Q: What does ML-r2SCAN meta-GGA give for CuPdYZr (F$\bar{4}$3m)?
A: The intraband plasma frequency is 4.17 eV.

Q: What does ML-r2SCAN meta-GGA give for AuCd$_3$In$_2$ (Cmmm)?
A: The intraband plasma frequency is 8.12 eV.

Q: What does ML-r2SCAN meta-GGA give for LaTiSnC (P63mc)?
A: The intraband plasma frequency is 3.61 eV.

Q: What does ML-r2SCAN meta-GGA give for CFe$_2$PZr (P1)?
A: The intraband plasma frequency is 1.37 eV.